Estimates for ideal, clean interfaces

{"formula": "Nb3Au(100) on CaMoO4(001)", "xc": "ML-r2SCAN+rVV10", "remark": "this method failed a lab check: work of separation", "W_sep [J/m²]": 2.06}